Compound  Space group  Functional  Remark  Result
86SiO2–14TiO2 glass (mol%)  -  ML-r2SCAN+rVV10  a learned potential made the glass  Young's modulus 63 GPa
Pt3As2S8  P-3m1, No. 164  ML-r2SCAN and r2SCAN+rVV10  -  electronic permittivity 6.81
(0001)-oriented PdIn surface  P6/mmm, No. 191  an ML model of the study of adsorption in HSE06+D4 (starting from r2SCAN's structures)  -  adsorption energy of H by HSE06+D4 -0.51 eV
Mg17Ta3Si13C2  P21/c, No. 14  ML-DFT (r2SCAN)  -  plasma frequency 2.13 eV